Surrogate-model predictions

beta-Ga$_{2}$O$_{3}$ (C2/m, monoclinic), (v$_{\mathrm{Ga}}$ + Mo$_{\mathrm{Ga}}$) complex by estimated HSE06 hybrid DFT (remark: shallow levels aren't counted) → (1−/2−) double acceptor level below the conduction band 1.27 eV
fluorite CaF$_{2}$, (Si$_{\mathrm{F}}$ + Al$_{\mathrm{Ca}}$) complex by ML-estimated HSE06 hybrid DFT → E$_{bind}$ (positive = bound) for neutral pair from neutral constituents 5.8 eV
alpha-Al2O3 (R-3c), Be on Al's site next to Be on Al's site by ML-predicted HSE06 hybrid DFT (remark: shallow levels aren't counted) → (0/1−) acceptor level above the valence band 1.63 eV
SnO2 (P42/mnm), Pd migration by the interstitial mechanism, rutile, charge +1 by ML-r2SCAN meta-GGA → migration barrier 0.28 eV